Estimates, from a fitted model

# ML-estimated highest phonon frequency [cm⁻¹]; ML-estimated enthalpy of formation [eV/atom]; ML-estimated incompressibility [GPa]
Tl2ReF6 = 589, -2.1, 31.1
TaI2O2 = 791, -1.8, 42.2
Tl3V2I9 = 223, -0.63, 14.4
Li2Mn3FeS8 = 405, -0.9, 57
CsC3 (I4/mcm) = 2403, 0.12, 21.0
K2NaCr0.02Ga0.98F6 = 548, -3.1, 48.7
CaMn11As8 = 270, -0.44, 59
Co5Si0.9Pb0.1 = 347, -0.16, 190
CaRu0.4Pt0.6O3 = 675, -1.9, 171
K2SiAs2 (Ibam) = 463, -0.55, 21.9
Ca6Sc2V2PdO16 = 824, -3.0, 109
TbZnH3SO7 = 2684, -2.0, 71
KTaSi3O9 = 1161, -3.0, 74
HfSb2O6F2 = 936, -2.4, 88
LiMoO4Rb = 934, -2.3, 23.9
Br2Mn3O10Se4 = 784, -1.3, 38.5
Ba3Sr12FeTeO18 = 558, -2.8, 84
Hf0.994Zr0.006GeO4 = 807, -2.9, 247
ZnMnF4 = 518, -2.8, 92
LuAu2Se2I3Br2 = 254, -0.67, 19.2
KAl3O8 = 994, -2.3, 94
Sc2NiGe2O8 = 831, -2.6, 179
HfTe4 = 187, -0.59, 33.3
Al1.9In0.1O3 = 841, -3.4, 221